These calculated values have been blurred a little, so none is exact

crystal	system	method	+1/-2 thermodynamic level below the CBM [eV]
monoclinic ZrO2	nearest-neighbour configuration of the Hf_Zr substitutional defect and one C atom in place of a host O atom	approximate HSE06	2.04